Calculated results with some random noise added

Formula	Symmetry	Case	Theory	Remark	Result
indium gallium zinc oxide	P2/m, no. 10	tin–vacancy defect pair (Sn_In–V_O), ordered arrangement of the alloy atoms	approximate HSE06	-	pairing energy for (Sn_In-V_O)^{•••} from Sn_In^{•} + V_O^{••} (positive means attraction) -0.82 eV
hafnium(IV) oxide	Pca21, no. 29	scandium–tantalum defect pair (Sc_Hf–Ta_Hf)	approximate HSE06	-	pairing energy for (Sc_Hf-Ta_Hf)′ from Sc_Hf′ + Ta_Hf^{×} (positive means attraction) -0.21 eV
zinc blende ZnSe	-	arsenic hopping between interstitial positions, q=-1	approximate r²SCAN	In r2SCAN, at the highest saddle, a mostly filled level lies 0.18 eV above the host's conduction edge, so with that method's gap the defect may not hold this charge there	energy barrier for three-dimensional migration 1.12 eV
cassiterite (tin(IV) oxide)	-	aluminum–gallium defect pair (Al_Sn–Ga_Sn)	approximate HSE06	-	pairing energy for (Al_Sn-Ga_Sn)′′ from Al_Sn′ + Ga_Sn′ (positive means attraction) -0.61 eV
4H-SiC	P63mc	B on C's site next to Cl on C's site	approximate HSE06	-	pairing energy for (B_C-Cl_C)^{×} from B_C′ + Cl_C^{•} (positive means attraction) 0.64 eV
wurtzite aluminium nitride	P63mc, no. 186	boron–calcium defect pair (B_Al–Ca_Al)	approximate HSE06	-	pairing energy for neutral pair from neutral constituents (positive means attraction) 0.58 eV
hafnium zirconate	Pc, no. 7	strontium–titanium defect pair (Sr_Hf–Ti_Hf), ordered arrangement of the alloy atoms	approximate HSE06	the host may rearrange around Sr_Hf–Ti_Hf(0)	transition level (0/2-) above Ev 1.2 eV
α-quartz SiO2	P3221	B on Si's site next to N on O's site	approximate HSE06	-	acceptor level (0/-) above Ev 3.29 eV
alpha-gallium mononitride	-	arsenic–oxygen defect pair (As_N–O_N)	approximate HSE06	-	pairing energy for (As_N-O_N)^{••} from As_N^{•} + O_N^{•} (positive means attraction) -0.14 eV
hexagonal lanthanum sesquioxide	P-3m1, no. 164	strontium–hydrogen defect pair (Sr_La–H_i)	approximate HSE06	-	pairing energy for (Sr_La-H_i)^{×} from Sr_La′ + H_i^{•} (positive means attraction) 0.07 eV
hafnon (hafnium(IV) silicate)	-	silicon–vacancy defect pair (Si_Hf–V_O)	approximate HSE06	-	pairing energy for (Si_Hf-V_O)′ from Si_Hf′ + V_O^{×} (positive means attraction) 1.08 eV
sapphire (aluminum(III) oxide)	-	hafnium–silicon defect pair (Hf_Al–Si_Al)	approximate HSE06	-	pairing energy for (Hf_Al-Si_Al)′′ from Hf_Al′ + Si_Al′ (positive means attraction) 1.93 eV
monoclinic zirconium(IV) oxide	P21/c, no. 14	germanium–scandium defect pair (Ge_Zr–Sc_Zr)	approximate HSE06	-	pairing energy for neutral pair from neutral constituents (positive means attraction) 0.69 eV
BAs	F-43m	Al migration by the interstitial mechanism, zinc-blende, charge +1	approximate r²SCAN	In r2SCAN a form with the displaced host atom further from the guest, or the host further rearranged, lies up to 0.7 eV below the lowest compact form	energy barrier for three-dimensional migration 0.8 eV
antiferrodistortive strontium titanium trioxide	-	substitutional iron impurity at the titanium site (Fe_Ti)	approximate HSE06	sensitive to the host's soft mode; the perfect host can distort, which the reference lacks	transition level (+/-) above Ev 0.91 eV
h-BN	P63/mmc	B on N's site next to B on N's site	approximate HSE06	-	pairing energy for neutral pair from neutral constituents (positive means attraction) 3.3 eV
bulk 2H-moly disulfide	-	beryllium hopping between interstitial positions, q=+2	approximate r²SCAN	-	migration barrier in the (0 0 1) plane 0.29 eV
zinc-blende GaP	F-43m	Te on P's site next to a vacancy of Ga	approximate HSE06	-	acceptor level (0/-) below Ec 1.7 eV
alpha-quartz germanium(IV) oxide	P3121, no. 152	hafnium–silicon defect pair (Hf_Ge–Si_Ge)	approximate HSE06	-	pairing energy for Fermi level in the middle of the gap (positive means attraction) 0.18 eV
zinc-blende InP	F-43m	S on P's site next to Zn on In's site	approximate HSE06	-	pairing energy for Fermi level at the conduction band minimum (positive means attraction) 0.93 eV
wurtzite beryllium monoxide	-	sulfur hopping between interstitial positions, q=-2	approximate HSE06	-	energy barrier for three-dimensional migration 3.74 eV
C	Fd-3m	Mn migration by the interstitial mechanism, diamond-cubic, charge +1	approximate r²SCAN	-	energy barrier for three-dimensional migration 1.97 eV
β-trisilicon tetranitride	-	phosphorus hopping between interstitial positions, q=-1	approximate HSE06	-	migration energy along [0 0 1] 0.71 eV
bixbyite diindium trioxide	-	gallium–oxygen defect pair (Ga_In–O_i)	approximate HSE06	-	pairing energy for Fermi level at the conduction band minimum (positive means attraction) 0.35 eV